Estimated by a model fitted to DFT

Task: estimate the ML-predicted HSE06 result for a vacancy of O next to interstitial Li in β-Ga2O3.
Answer: fixed-charge binding energy for v_O(+2) + Li_i(+1) → v_O–Li_i(+3) -0.56 eV

Task: estimate the ML-HSE06 result for a complex of substitutional Sr on the Zr sublattice and an O atom at an interstitial site in monoclinic ZrO2 (space group P21/c).
Answer: binding energy (positive if they attract) (between neutral defects) 1.5 eV

Task: estimate the ML-HSE06 result for Al on Si's site next to C on Si's site in zinc-blende SiGe (space group F-43m) (an ordered alloy).
Answer: binding energy of the pair in charge state -1 0.08 eV

Q: What does surrogate r2SCAN give for the interstitial Fe atom in charge state +3 in monoclinic HfO2?
A: The kinetic barrier to long-range diffusion is 3.29 eV.

Q: What does estimated HSE06 give for the Si_Ge-Fe_i complex in rutile GeO2 (remark: shallow levels aren't counted)?
A: The ε(+2/+1) above the valence band maximum is 2.07 eV.

Task: estimate the ML-HSE06 result for vacancy-mediated Br_N (V_N partner) in the +1 charge state in AlN (wurtzite).
Answer: migration barrier 5.17 eV

Q: What does ML-estimated HSE06 give for C at a N site beside C in place of one N atom in beta-Si3N4?
A: The binding energy of the pair in charge state +2 is 0.44 eV.

Q: What does ML-HSE06 give for a Hf atom occupying a Zr site paired with Y at a Zr site in HfZrO4 (space group Pc) (an ordered alloy)?
A: The Fermi-level-dependent binding energy at the host's own trapped hole's level is 0.12 eV.

Task: estimate the ML-estimated HSE06 result for the nearest-neighbour pair of a single Se atom replacing Si and a single Cu interstitial in diamond cubic Si.
Answer: binding energy (positive if they attract) (Se_Si(0) + Cu_i(0) → Se_Si–Cu_i(0)) 0.78 eV

Q: What does ML-estimated HSE06 give for the C_Ga-Mn_i pair in wurtzite GaN (remark: shallow levels aren't counted)?
A: The CBM-referenced depth of ε(+4/+3) is 2.89 eV.

Q: What does estimated HSE06 give for a complex of substitutional Nb on the Mo sublattice and Nb at a Mo site in molybdenite (MoS2) (space group P63/mmc)?
A: The binding energy (attraction positive) for Nb_Mo(-1) + Nb_Mo(-1) → Nb_Mo–Nb_Mo(-2) is -0.53 eV.

Task: estimate the estimated HSE06 result for one O atom in an interstitial position paired with Sr substituting for Si at nearest-neighbour distance in α-quartz SiO2 (space group P3221) (remark: shallow levels aren't counted).
Answer: transition level for +2/+1 relative to the VBM 0.99 eV